Approximate values from a learned model for materials that may not exist

Task: estimate the ML-r²SCAN result for OsSn3NaF3 in R3m.
Answer: hole DOS effective mass 5.2 m0

Task: estimate the ML-r²SCAN result for V2N3 in Pnma.
Answer: small-sphere absorption in water over the 400–700 nm range 8.84 μm²/μm³